Approximate values from a learned model for real and hypothetical materials

SrAl2Si2 (space group I4/mmm), neutral vacant strontium site, under strontium-rich conditions; ML-r2SCAN meta-GGA; change in net magnetisation: 0.00 μ_B
TiS2 (space group P-3m1), neutral vacant sulfur site, under sulfur-rich conditions; ML-r²SCAN+rVV10; change in net magnetisation: 0.02 μ_B
AlCu28Si24Ge7Pt4 (space group R3m), neutral vacant germanium site, under germanium-rich conditions; ML-r2SCAN meta-GGA; change in net magnetisation: -0.01 μ_B
Mg4Sb2O (space group I4/mmm), neutral vacant oxygen site, under oxygen-rich conditions; ML-r²SCAN+rVV10; change in net magnetisation: 0.01 μ_B
La4Zn6In4Ir (space group Pmma), neutral La vacancy, La-rich; ML-r2SCAN meta-GGA; change in net magnetisation: 0.00 μ_B
Be(SCN)2 (space group Im-3m), neutral vacant nitrogen site, under nitrogen-rich conditions; ML-r²SCAN+rVV10; change in net magnetisation: 0.98 μ_B
Ba3NiNb2O9 (space group P63/mmc), neutral vacant niobium site, under niobium-rich conditions; ML-r²SCAN+U; change in net magnetisation: 1.06 μ_B
La3Ni2B2N3 (space group I4/mmm), neutral B vacancy, B-rich; ML-r2SCAN meta-GGA; change in net magnetisation: 0.00 μ_B
SrFe2O4 (space group Pbcm), neutral vacant oxygen site, under oxygen-rich conditions; ML-r2SCAN meta-GGA; change in net magnetisation: 0.00 μ_B
V6PtSn (space group Pm-3), neutral vacant platinum site, under platinum-rich conditions; ML-r2SCAN meta-GGA; change in net magnetisation: 0.04 μ_B
Cu2CoTiS4 (space group I-42m), neutral vacant cobalt site, under cobalt-rich conditions; ML-r²SCAN+rVV10; change in net magnetisation: 3.06 μ_B
C7H6N2O3 (space group P21/c), neutral vacant hydrogen site, under hydrogen-rich conditions; ML-r2SCAN meta-GGA; change in net magnetisation: 1.01 μ_B
ScTi4S8 (space group I4/mmm), neutral vacant scandium site, under scandium-rich conditions; ML-r2SCAN meta-GGA; change in net magnetisation: 0.00 μ_B
AgFe4Si2 (space group Pnnm), neutral vacant silicon site, under silicon-rich conditions; ML-r2SCAN meta-GGA; change in net magnetisation: 1.87 μ_B
CrNi3Pt (space group C2/m), neutral vacant platinum site, under platinum-rich conditions; ML-r2SCAN meta-GGA; change in net magnetisation: 0.41 μ_B
SrBiP4Pd (space group P3m1), neutral vacant palladium site, under palladium-rich conditions; ML-r2SCAN meta-GGA; change in net magnetisation: 0.00 μ_B
IrAl3 (space group P4/mmm), neutral vacant iridium site, under iridium-rich conditions; ML-r2SCAN meta-GGA; change in net magnetisation: -0.01 μ_B
RbNbOBr4 (space group C2), neutral vacant rubidium site, under rubidium-rich conditions; ML-r2SCAN meta-GGA; change in net magnetisation: 0.87 μ_B
MgSc3CO3 (space group Pm-3m), neutral vacant oxygen site, under oxygen-rich conditions; ML-r2SCAN meta-GGA; change in net magnetisation: -0.01 μ_B
Sr3SiO5 (space group P4/ncc), neutral vacant silicon site, under silicon-rich conditions; ML-r2SCAN meta-GGA; change in net magnetisation: 0.02 μ_B
CaCu2P2 (space group I4/mmm), neutral P vacancy, P-rich; ML-r2SCAN meta-GGA; change in net magnetisation: 0.00 μ_B
Cd5TeSe4 (space group I-4m2), neutral vacant selenium site, under selenium-rich conditions; ML-r²SCAN+rVV10; change in net magnetisation: -0.01 μ_B
Ti3PtN (space group Pm-3m), neutral vacant titanium site, under titanium-rich conditions; ML-r2SCAN meta-GGA; change in net magnetisation: 0.00 μ_B
MoLiOSe (space group P4/nmm), neutral O vacancy, O-rich; ML-r2SCAN meta-GGA; change in net magnetisation: 0.02 μ_B
Ag2CdSiSeO3 (space group Cm), neutral vacant silicon site, under silicon-rich conditions; ML-r2SCAN meta-GGA; change in net magnetisation: 0.03 μ_B
FeN (space group P-6m2), neutral vacant iron site, under iron-rich conditions; ML-r2SCAN meta-GGA; change in net magnetisation: 3.28 μ_B
Ni2CaLa6O12 (space group R-3), neutral vacant nickel site, under nickel-rich conditions; ML-r2SCAN meta-GGA; change in net magnetisation: 0.78 μ_B
TiPO4 (space group C2/m), neutral vacant oxygen site, under oxygen-rich conditions; ML-r²SCAN+U; change in net magnetisation: 0.01 μ_B
CaMgCu2Ga2 (space group P-3m1), neutral vacant gallium site, under gallium-rich conditions; ML-r2SCAN meta-GGA; change in net magnetisation: 0.00 μ_B
BaYMn2Rh5 (space group P4/nmm), neutral vacant yttrium site, under yttrium-rich conditions; ML-r²SCAN+U; change in net magnetisation: 0.04 μ_B
UW7Sb16O48 (space group P1), neutral vacant tungsten site, under tungsten-rich conditions; ML-r2SCAN meta-GGA; change in net magnetisation: 0.04 μ_B
Cu3CaO(PO4)2 (space group P21/c), neutral Ca vacancy, Ca-rich; ML-r²SCAN+U; change in net magnetisation: 0.37 μ_B